ML estimates for known or invented materials (not first-principles results).

With ML-r2SCAN, we obtain for ReYbNb2 [P4/mmm] an interband imaginary permittivity ε″ at 5 eV of 12.8. With ML-r2SCAN+rVV10, we obtain for ScTe30As7 [#11] a speed of sound (longitudinal) of 2.68 km s⁻¹.